Every entry in this file is a machine-learned estimate of what the listed functional would return, not a calculated or measured result. Some random noise has been added.

For substitutional P in the first coordination shell of one Li atom in an interstitial position in germanium (remark: all defects neutral), the pairwise binding energy at the surrogate HSE06 level of theory is about 0.5 eV.
Question: For the Ta-on-Ge substitution directly beside substitutional Sn on the Si site in SiGe (F-43m), what is the binding energy (drop in energy from two distant neutral defects to one neutral pair) in surrogate HSE06? Answer: about 0.74 eV.
The predicted neutral-state binding energy for one Hf atom in place of a host Ge atom in the first coordination shell of the P_Si substitutional defect in SiGe, ordered as zinc blende (the real alloy is random), using surrogate HSE06, is 1.3 eV.
The surrogate HSE06 prediction for the defect binding energy (pair and separate parts all uncharged, positive means bound) of one Ru atom in an interstitial position paired with Re at a site normally held by Si at nearest-neighbour distance in silicon is 2.0 eV.
The predicted trap binding energy (last interstitial only, all species neutral, positive if trapped) for an interstitial Al atom bound to a vacant site bordered by three Be in substitutional positions in Si (Fd-3m), using surrogate HSE06, is 3.4 eV.
With the surrogate HSE06 functional, the total binding energy (energy released on assembling the neutral cluster from isolated neutral defects) for a vacancy decorated with three B on adjacent substitutional sites in silicon works out to 2.4 eV.
The surrogate HSE06 result for the sequential binding energy (energy with which the preformed neutral cluster holds one further neutral interstitial) of the Ru_i defect trapped by the vacancy-centred Sn3V cluster in Ge is 2.5 eV.
In surrogate HSE06, the pair binding strength (energy by which the neutral pair lies below its separate neutral constituents) associated with Bi on the Ge sublattice in the first coordination shell of interstitial S in germanium is about 0.69 eV.
Surrogate HSE06 | the complex formed when interstitial W joins a vacant site bordered by four Si in substitutional positions in Ge | trapping energy (energy released when the neutral cluster binds one more neutral interstitial) | about 4.1 eV
For In occupying one Ge site paired with Fe on the Si sublattice at nearest-neighbour distance in SiGe, ordered as zinc blende (the real alloy is random), surrogate HSE06 gives the pair binding energy (neutral charge states, negative if unbound) as 0.26 eV.
With the surrogate HSE06 functional, the neutral binding energy (referenced to the two isolated neutral defects, positive if pairing is favoured) for one Sn atom in place of a host Ge atom and the Cr-on-Ge substitution in adjacent positions in the SiGe (F-43m) lattice works out to 0.4 eV.
Turning to the defect in Ge (Fd-3m) made by adding N at an interstitial site to a complex of one vacancy and one N on adjoining lattice sites, the surrogate HSE06 incremental binding energy (separate cluster and interstitial minus the combined complex, all neutral) amounts to 3.3 eV.
Density functional theory with surrogate HSE06 puts the binding energy (drop in energy from two distant neutral defects to one neutral pair) for the Ge vacancy in Ge (Fd-3m) after capturing one Hf atom in an interstitial position at 2.5 eV.
Our surrogate HSE06 estimate of the trap binding energy (last interstitial only, all species neutral, positive if trapped) for the complex formed when a single Pd interstitial joins a vacancy with four As on neighbouring lattice sites in germanium is 2.2 eV.
In the case of a defect pair in Ge (Fd-3m) with an interstitial Nb atom next to a single Ti interstitial (remark: all defects neutral), the defect-defect binding energy from surrogate HSE06 is about 1.2 eV.
